Machine-learning estimates, not calculations

With surrogate r²SCAN+rVV10, we obtain for ScTe(10-10)/KYS<sub>2</sub>(0001) (remark: this method failed a lab check: work of separation) an interfacial work of separation of 0.18 J m⁻².

With surrogate r²SCAN+rVV10, we obtain for InSe(0001) (P6<sub>3</sub>/mmc)/SnSe<sub>2</sub>(0001) an interfacial work of separation of 0.28 J m⁻².